Rough figures, taken from calculations and perturbed at random.

System: a carbon–copper defect pair (C_O–Cu_i) in m-HfO2 (remark: a level of C_O–Cu_i may be missing); functional: approximate HSE06 hybrid DFT; binding energy (positive if they attract) (between neutral defects): about 3.47 eV.
Q: What is the approximate HSE06 hybrid DFT binding energy (positive if they attract) (between neutral defects) for a beryllium–tellurium defect pair (Be_Al–Te_As) in AlAs? A: about 3.3 eV.
This section concerns Li on Zn's site next to Sn on In's site in InGaZnO4 (P2/m, an ordered alloy), whose binding energy (positive if they attract) (between neutral defects) in approximate HSE06 hybrid DFT is 2.66 eV.
The approximate HSE06 hybrid DFT value of the binding energy (positive if they attract) (between neutral defects) for C on N's site next to Ca on Al's site in wurtzite AlN (P63mc) is about 1.06 eV.
Here the binding energy (positive if they attract) (between neutral defects) for a carbon–lithium defect pair (C_N–Li_i) in GaN is given by approximate HSE06 hybrid DFT as 3.4 eV.
